Estimates for ideal, clean interfaces

Crystal, Theory, Remark, Interfacial work of separation [J/m²]
cubic CaSe(100) with a monoclinic Ni3Sn4(001) overlayer, surrogate r²SCAN+rVV10, this method failed a lab check: work of separation, 0.68
WO2(100)–Ag(111) interface, surrogate r²SCAN+rVV10, "this method has passed no lab check, and failed one on pairs that react", 1.12
Co(0001) on KBr(110) (rock salt structure), surrogate r²SCAN+rVV10, this method failed a lab check: a work of adhesion's change between two substrates, 0.49
cubic Hg3S2Cl2(100) with a rock-salt TbAs(100) overlayer, surrogate r²SCAN+rVV10, this method failed a lab check: work of separation, 1.02
monoclinic HgCdO2(100) with a hexagonal Hf2S(10-12) overlayer, surrogate r²SCAN+rVV10, this method failed a lab check: work of separation, 4.33
orthorhombic PtO2(010) with a rock-salt NaI(100) overlayer, surrogate r²SCAN+rVV10, -, 0.75
cubic Mo3Ga(100) with a fcc Ag(111) overlayer, surrogate r²SCAN+rVV10, -, 2.78
B2 YAg(110) with a tetragonal HfH2(101) overlayer, surrogate r²SCAN+rVV10, -, 1.94